Neural-network predictions for possibly hypothetical materials (not simulated directly):

ML-r2SCAN with HSE06's shift predicts that amorphous TiO₂–Ga₂O₃–TeO₂ (70.2 mol% TiO₂, 19 mol% Ga₂O₃, 10.7 mol% TeO₂) (remark: a learned potential made the glass; this method failed a lab check) has an estimated E_Tauc of 3.99 eV.
ML-r2SCAN with HSE06's shift gives amorphous Si₀.₅₈Al₀.₃₁Ca₀.₁₁O₁.₃₅N₀.₂₆ (remark: a learned potential made the glass; this method failed a lab check) an estimated E_Tauc of 5.86 eV.
ML-r2SCAN+rVV10 with HSE06 band edges gives an arsenic antisite on the indium site in ordered InAs₀.₅P₀.₅ (space group Cmmm, No. 65) (remark: further charges may be stable) an ε(−/0) − Ev of 1.26 eV.
ML-r2SCAN+rVV10 with HSE06 band edges predicts that a tellurium self-interstitial in ordered Mg₀.₅Zn₀.₅Te (space group Pmn2₁, No. 31) (remark: further charges may be stable) has an ε(0/+) − Ev of 0.29 eV.
ML-r2SCAN+rVV10 with HSE06 band edges gives fluorine at the sulfur position in BiPS₄ (space group Ibca, No. 73) (at the chemical potential limit most favorable to the defect) (remark: further charges may be stable) a midgap formation energy of 0.03 eV.
ML-r2SCAN with hybrid band edges predicts that a film of NbO₁.₈₂N₀.₄₅ on WSe₂ monolayer (remark: a learned potential made the glass; this method failed a lab check) has a conduction-band edge of Nb₁O₁.₈₂N₀.₄₅ above that of WSe₂ of -0.64 eV.
ML-DFT-r2SCAN predicts that a dilute Al impurity in Pt has an enthalpy of solution from the pure element of -2.96 eV.
ML-DFT-r2SCAN predicts that LaCaRh (space group P2₁/c, No. 14) has an unscreened plasma frequency of 1.89 eV.
ML-DFT-PBEsol gives TaCoB₂ (space group Pnma, No. 62) an E_f of -0.70 eV per atom.
ML-DFT-r2SCAN gives Ca₂Sc₂SiO₇ (space group P2₁, No. 4) an average lattice thermal conductivity κL at 300 K without isotope scattering (Boltzmann transport equation, r2SCAN) of 2.05 W/m-K.
ML-DFT-r2SCAN gives Rh₃ZnCu₂ (106) (space group P4/mmm, No. 123) an E_surf of 1.91 J/m2.
ML-DFT-r2SCAN gives the Pd_In + In_Pd antisite pair in Sr₃PdIn (space group C2/m, No. 12) (charge: 0) a site-exchange energy for two neighboring atoms of 0.66 eV.
ML-DFT-HSE06 gives the (001) surface of RbFeS2 (space group Immm) (from the bulk band edges) an ionization potential (IP) of 4.83 eV.
ML-HSE06 + SOC gives the Si₁₋ₓGeₓ (x = 0.71875)–In₀.₇₅Al₀.₂₅As₀.₀₆₂₅P₀.₉₃₇₅ heterointerface on a (110) Ge substrate (remark: this method failed a lab check) a valence-band edge of Si₀.₂₈₁₂₅Ge₀.₇₁₈₇₅ above that of In₀.₇₅Al₀.₂₅As₀.₀₆₂₅P₀.₉₃₇₅ of 0.77 eV.
ML-r2SCAN+rVV10 gives orthorhombic Al₄CO₄(010) with a pyrochlore Ca₂Ta₂O₇(100) overlayer, fit 2 (remark: this method failed a lab check) an ideal work of separation of 1.61 J/m2.
ML-r2SCAN with HSE06's shift gives amorphous Se18S82 (remark: a learned potential made the glass; this method failed a lab check) an estimated E_Tauc of 2.26 eV.
ML-r2SCAN+rVV10 predicts that SbAsTe₃ (space group C2/m, No. 12) has an E_f of -0.02 eV per atom.
an ML model of a learned potential predicts that amorphous Ge28As25Sb8S39 has a density of 3.88 g/cm^3.
ML-DFT-r2SCAN gives AuSb (space group Pmm2, No. 25) an estimated band gap of 0.00 eV.
an ML model of the study of a defect (r2SCAN, against HSE06's band edges) gives an interstitial hydrogen atom in ZnBe₃Te₄ (space group P-4m2, No. 115) (remark: further charges may be stable) a ΔEf of the defect at midgap under optimal growth conditions for its formation of 1.64 eV.
ML-r2SCAN+rVV10 gives bilayer TaRhTe4 (remark: this method failed a lab check) a W_sep of 0.356 J/m2.
ML-r2SCAN+rVV10 predicts that Co(10-10)/ZrS₃ monolayer has a Wad (unrelaxed) of 3.31 J/m2.
ML-r2SCAN+rVV10 gives PtGa₄Bi₂ (space group P2₁/c, No. 14) an E_f of -0.17 eV per atom.
ML-r2SCAN, quasi-harmonic to first order gives BaNb₈Sb₇O₇ (space group Cmce, No. 64) a r²SCAN orientation-averaged coefficient of linear thermal expansion at 300 K of 9.0 ppm/°C.